Estimates for ideal, clean interfaces

Task: estimate the ML-predicted r2SCAN+rVV10 result for tetragonal BAsO$_{4}$(100) with a bcc W(100) overlayer (remark: this method failed a lab check: work of separation).
Answer: work of separation 3.24 J/m²